interface between Be(0001) and B-terminated ScB2(0001)
functional: ML-r2SCAN+rVV10
remark: this method failed a lab check
interface separation energy: 4.27 J m⁻²

AlAsSeZn (R3m, #160), point defect Li_{Zn}, in the growth that favours it most
functional: ML-r2SCAN with HSE06 band edges
remark: further charges may be stable
defect formation enthalpy with the Fermi energy at midgap: 0.33 eV

LiCl(100)/GaGeTe(0001) heterojunction
functional: ML-r2SCAN+rVV10 with HSE06 band edges
band offset VBM(LiCl) − VBM(GaGeTe): -3.22 eV

P2Ru4Sr (P4_2/mnm, #136)
functional: ML-PBEsol
bulk modulus B: 200 GPa